These calculated values have been blurred a little, so none is exact.

For the upper bound on the migration barrier (in all three dimensions) for Ni_i diffusion in hexagonal La2O3 (P-3m1, +2 charge state, unpaired electrons: 2) (remark: The lowest form's or the saddle's largest moves, in the smaller cell and then in HSE06, add up to over 0.8 Å, so HSE06's value is less sure), the approximate r2SCAN value is 1.7 eV.
Property: upper bound on the migration barrier (in all three dimensions); system: vacancy-mediated titanium diffusion on the tin sublattice in rutile SnO2 (P42/mnm, -4 charge state); approximate r2SCAN value: 3.40 eV.
The predicted upper bound on the migration barrier (in all three dimensions) for Br_i diffusion in rutile SnO2 (P42/mnm, +1 charge state), using approximate r2SCAN, is 0.68 eV.
Within approximate r2SCAN, the upper bound on the migration barrier (in all three dimensions) for vacancy-mediated gallium diffusion on the aluminum sublattice in wurtzite AlN (P63mc, -3 charge state) comes to 2.57 eV.
Our approximate r2SCAN estimate of the upper bound on the migration barrier (in all three dimensions) for Si_i diffusion in hexagonal La2O3 (P-3m1, +4 charge state) (remark: The lowest form's or the saddle's largest moves, in the smaller cell and then in HSE06, add up to over 0.8 Å, so HSE06's value is less sure) is 2.95 eV.
